Machine-learning estimates, not calculations

Crystal; Theory; Ideal work of separation [J/m2]
Pnma Ca3AsN(100) on Cmc21 ZrGeTe4(010); estimated r2SCAN+rVV10; 0.7